Surrogate-model predictions

ML-estimated HSE06 run on monoclinic ZrO2, C at an O site paired with C on the Zr site finished: charge-neutral pair binding energy = 3.53 eV
ML-HSE06 run on rutile TiO2, Sn on the Ti site next to interstitial Cr finished: charge-conserving binding energy for Sn_Ti(0) + Cr_i(0) → Sn_Ti–Cr_i(0) = -0.01 eV
ML-predicted HSE06 run on diamond-cubic Ge, Sn on the Ge sublattice in the first coordination shell of a single Mo atom replacing Ge finished: binding energy (positive if they attract) (Fermi level at mid-gap) = 0.1 eV
ML-estimated HSE06 run on ZB InP, F interstitial adjacent to C at a site normally held by P finished: charge-neutral pair binding energy = 1.48 eV